cesium barium mercury fluoride (Cs2BaHgF6) (space group Fm-3m, cubic)
functional: ML-r2SCAN + SOC
conduction spin splitting coefficient α: 0.0000 eV Å